Surrogate-model predictions

Calculations on the cubic Co2MnGa (100)/tetragonal niobium phosphide (001) interface with ML-r2SCAN+rVV10 yield a work of separation of 4.76 J/m². With ML-r2SCAN+rVV10, we obtain for the D03 LaMg3 (110)/trigonal magnesium iodide (0001) interface (remark: this method failed a lab check: work of separation) a work of separation of 0.24 J/m².